Predictions of a model fitted to DFT for materials that may not exist

Formula; Method; Remark; ⟨CN⟩
a-CoWB (atomic ratio Co:W:B = 76:4:20); ML-r²SCAN; a learned potential made the glass; 12
glassy AlBN (atomic ratio Al:B:N = 47:25:28); ML-r²SCAN; a learned potential made the glass; 8